A fitted model's guesses for materials that may not exist (not calculations)

formula & space group & functional & remark & result \\
\hline
Al(001) on NaTaO3(120) & - & ML-r2SCAN+rVV10 & this method failed a lab check & work of separation 0.88 J/m² \\
Yb2Cu3Bi4Te8Se4 & P-42m & ML-r2SCAN+U & - & energy of formation -0.56 eV/atom \\